RuO2F (space group Imma) | ML-hybrid DFT (HSE06) | estimated band gap 1.20 eV
CsO₁₂RbTe₄ (space group #166) | ML-hybrid DFT (HSE06) | estimated band gap 2.11 eV
At₃CsGe (space group #160) | ML-hybrid DFT (HSE06) | estimated band gap 0.83 eV
Sm2Mg2NiAgBi4 (space group R3m) | ML-HSE06+D3 (remark: 4f levels left out) | estimated band gap 0.00 eV
Ca2Y2NiGe4O14 (space group C2/c) | ML-DD-r²SCANH with spin-orbit coupling | estimated band gap 6.09 eV
Ag₂SSeSr (space group #108) | ML-hybrid DFT (HSE06) | estimated band gap 1.57 eV
N₁₀Si₇Sr (space group #7) | ML-hybrid DFT (HSE06) | estimated band gap 5.26 eV
KLiO₆Ti₂ (space group #6) | ML-hybrid DFT (HSE06) | estimated band gap 3.74 eV
At₈CuLi₃Mg₃Pt (space group #148) | ML-hybrid DFT (HSE06) | estimated band gap 1.57 eV
CoCsS₄Sn (space group #6) | ML-hybrid DFT (HSE06) | estimated band gap 2.21 eV
C₁₁H₁₁ClN₄O₂ (space group #9) | ML-hybrid DFT (HSE06) | estimated band gap 3.76 eV
AgCl₅RbSc (space group #15) | ML-hybrid DFT (HSE06) | estimated band gap 4.13 eV
Mg5Zn2GeO9 (space group P-1) | ML-hybrid DFT (HSE06) | estimated band gap 4.55 eV
GeK₂Mo₃Se₁₄ (space group #51) | ML-hybrid DFT (HSE06) | estimated band gap 1.59 eV
Cs₂F₈Ga (space group #2) | ML-hybrid DFT (HSE06) | estimated band gap 3.52 eV
CuMgSSrTe₂ (space group #63) | ML-hybrid DFT (HSE06) | estimated band gap 0.00 eV
Nb4Mo2ZnBi (space group Pmmm) | ML-hybrid DFT (HSE06) | estimated band gap 0.00 eV
Cl₈Sc₂Sr (space group #15) | ML-hybrid DFT (HSE06) | estimated band gap 5.09 eV
BNaO₄Si (space group #1) | ML-hybrid DFT (HSE06) | estimated band gap 7.46 eV
Ga₃Mo₂₀NiO₅₆ (space group #1) | ML-hybrid DFT (HSE06) | estimated band gap 0.99 eV
CaLaNiSbO6 (space group Pc) | ML-hybrid DFT (HSE06) | estimated band gap 4.65 eV
Ga₂GeHgN₄ (space group #121) | ML-hybrid DFT (HSE06) | estimated band gap 1.65 eV
AsBCa (space group #15) | ML-hybrid DFT (HSE06) | estimated band gap 0.51 eV
F₂OSe (space group #31) | ML-hybrid DFT (HSE06) | estimated band gap 5.88 eV